Bi₂CaO₄ (C2/c), La substitutional on Ca (La_Ca)
functional: ML-r2SCAN with HSE06 band edges
remark: further charges may be stable
(0/+) defect level above the top of the valence band: 3.43 eV

In₂Ge₂S₃ (P3̄m1), vacancy on the In sublattice (V_In)
functional: an ML model of the study of a defect (r2SCAN+rVV10, against HSE06's band edges, with one trapped carrier's self-interaction removed)
remark: further charges may be stable
defect formation energy at mid-gap under the most favorable growth conditions: 1.19 eV

FeBe₃Ca₂Ge₄O₁₄ (Pmn2₁)
functional: ML-r²SCAN
optical dielectric constant: 3.39

solid solution of carbon in platinum at a temperature of 750 K
functional: ML-r²SCAN
free energy change per solute atom on segregation from the bulk to grain boundaries: -0.32 eV